| compound | symmetry | theory | remark | result |
|---|---|---|---|---|
| Mg₄Al₁₁Si₄BN₂₀ | #1 | ML-DFT (r2SCAN) | - | Young's modulus 324 GPa |
| Ag₃PS₄(110) on MgB₂(0001) | - | ML-r2SCAN+rVV10 | - | shortest distance across 2.1 Å |
| Pd₂B₃ | #65 | ML-DFT (r2SCAN) | - | isochoric specific heat at 298 K 0.37 J/(g K) |
| Y₄PtNSe₂ | #10 | ML-DFT (r2SCAN) | - | bulk over shear modulus 1.9 |
| Nb₂Co₂P₃ | #8 | ML-DFT (r2SCAN) | probably metallic, and in good metals electrons carry most of the heat | minimum lattice thermal conductivity 1.4 W/(m K) |
| La₁₄Bi₂Te₃P₇ | #156 | ML-r2SCAN+rVV10 | - | interband ε2 (2 eV) 5.4 |
| Th₃Cu₄P₄O₂ | #139 | ML-DFT (r2SCAN) | - | lowest plasma frequency 0.6 eV |
| Pb₃CrSbO₇ | #107 | ML-r2SCAN+U and HSE06 | - | strongest infrared line's intensity 2546 km/mol |
| AgIn₅Te₈ | #5 | ML-r2SCAN + spin-orbit coupling | - | conduction spin splitting 3 meV |
| Y2CoPd | P4/mmm | ML-DFT (r2SCAN) | - | largest spin moment within a sphere 1.5 μB |
| B(TeO₃)F | #52 | ML-DFT (r2SCAN) | - | birefringence 0.20 |
| Ti₃Ni₃As₄ | #220 | ML-DFT (r2SCAN) | - | r2SCAN gap without the coupling 0.7 eV |